Surrogate-model predictions

orthorhombic CrB(111)/orthorhombic ZrTe$_5$(010)
functional: surrogate r2SCAN+rVV10
work of separation (WoS): 0.7 J/m^2

α-Pt$_2$Si(100)/monoclinic NdSe$_2$(100)
functional: surrogate r2SCAN+rVV10
remark: this method failed a lab check: work of separation
work of separation (WoS): 1.2 J/m^2

P42/mnm Ti2N(210) on Fm-3m TiC(100)
functional: surrogate r2SCAN+rVV10
work of separation (WoS): 3.5 J/m^2

cubic HfC(100)/α-Ga(111)
functional: surrogate r2SCAN+rVV10
work of separation (WoS): 1.9 J/m^2

paraelectric BaAl$_2$O$_4$(0001)/hexagonal BeO(10$\bar{1}$0)
functional: surrogate r2SCAN+rVV10
work of separation (WoS): 2.2 J/m^2

cubic CdSe(110)/cubic ZrO$_2$(110)
functional: surrogate r2SCAN+rVV10
work of separation (WoS): 0.7 J/m^2

orthorhombic SrHfO$_3$(010)/cubic GaAs(110)
functional: surrogate r2SCAN+rVV10
work of separation (WoS): 0.8 J/m^2

rock-salt HoS(100)/MAX-phase Ti$_2$GaN(0001)
functional: surrogate r2SCAN+rVV10
work of separation (WoS): 2.3 J/m^2

monoclinic Ni$_3$Sn$_4$(20$\bar{1}$)/hcp Tl(0001)
functional: surrogate r2SCAN+rVV10
work of separation (WoS): 1.3 J/m^2

cubic Ti$_2$C(111)/hexagonal Ho(10$\bar{1}$1)
functional: surrogate r2SCAN+rVV10
work of separation (WoS): 3.3 J/m^2

Fd-3m LaMg2(110) on Ia-3 Mg3P2(110)
functional: surrogate r2SCAN+rVV10
remark: this method failed a lab check: work of separation
work of separation (WoS): 1.6 J/m^2

P63mc MoN(10-11) on P4/mmm TiAlN2(001) [rock salt (100)]
functional: surrogate r2SCAN+rVV10
work of separation (WoS): 3 J/m^2

cubic VN(100)/hexagonal ZnS(10$\bar{1}$0)
functional: surrogate r2SCAN+rVV10
remark: this method failed a lab check: work of separation
work of separation (WoS): 0.6 J/m^2

Pm-3m TbHg(100) on Fm-3m Cs2ZrCl6(100)
functional: surrogate r2SCAN+rVV10
remark: this method failed a lab check: work of separation
work of separation (WoS): 0.5 J/m^2

Fd-3m Bi2Ru2O7(111) on Fm-3m CdF2(111)
functional: surrogate r2SCAN+rVV10
remark: this method failed a lab check: work of separation
work of separation (WoS): 1.4 J/m^2

I-42d AgAlS2(110) on I-42m Cu2HgGeS4(110)
functional: surrogate r2SCAN+rVV10
work of separation (WoS): 1 J/m^2

fcc Ni(110)/loellingite FeAs$_2$(010)
functional: surrogate r2SCAN+rVV10
remark: this method failed a lab check: work of separation
work of separation (WoS): 2.7 J/m^2

hexagonal Dy(0001)/monoclinic LaTaO$_4$(001)
functional: surrogate r2SCAN+rVV10
remark: this method failed a lab check: work of separation
work of separation (WoS): 1.6 J/m^2

cubic Ge(110)/tetragonal Li$_2$CN$_2$(101)
functional: surrogate r2SCAN+rVV10
work of separation (WoS): 0.5 J/m^2

Pm-3m YB6(111) on Pm-3m YPt3(110)
functional: surrogate r2SCAN+rVV10
work of separation (WoS): 3.3 J/m^2

hexagonal Ru$_2$B$_3$(10$\bar{1}$1)/cubic NbRuSb(100)
functional: surrogate r2SCAN+rVV10
remark: this method failed a lab check: work of separation
work of separation (WoS): 3.2 J/m^2

cubic MgAu(111)/α-Pt$_2$Si(112)
functional: surrogate r2SCAN+rVV10
work of separation (WoS): 2.5 J/m^2

Pm-3m MgAg(100) on F-43m GaP(100)
functional: surrogate r2SCAN+rVV10
remark: this method failed a lab check: work of separation
work of separation (WoS): 1.8 J/m^2

Pm-3m CuAu3(111) on Pnma BaH2(100)
functional: surrogate r2SCAN+rVV10
remark: this method failed a lab check: work of separation
work of separation (WoS): 1.3 J/m^2

hexagonal Ti$_2$InN(0001)/rhombohedral PtTe(0001)
functional: surrogate r2SCAN+rVV10
work of separation (WoS): 2.7 J/m^2

antiperovskite Ti$_3$InN(100)/hexagonal TiB$_2$(10$\bar{1}$2)
functional: surrogate r2SCAN+rVV10
work of separation (WoS): 4.5 J/m^2

tetragonal MoO$_2$(001)/cubic SrS(100)
functional: surrogate r2SCAN+rVV10
remark: this method failed a lab check: work of separation
work of separation (WoS): 0.9 J/m^2

monoclinic LuTaO$_4$(010)/tetragonal TeO$_2$(110)
functional: surrogate r2SCAN+rVV10
work of separation (WoS): 0.6 J/m^2

orthorhombic TiSi(001)/B2 VTc(111)
functional: surrogate r2SCAN+rVV10
work of separation (WoS): 4.1 J/m^2

trigonal TiTe$_2$(0001)/cubic GaP(111)B
functional: surrogate r2SCAN+rVV10
remark: this method failed a lab check: work of separation
work of separation (WoS): 0.5 J/m^2

L21 Co$_2$FeAl(110)/cubic ScF$_3$(110)
functional: surrogate r2SCAN+rVV10
remark: this method failed a lab check: work of separation
work of separation (WoS): 0.7 J/m^2

hexagonal NbB$_2$(0001)/tetragonal NbPd$_3$(112)
functional: surrogate r2SCAN+rVV10
work of separation (WoS): 4.6 J/m^2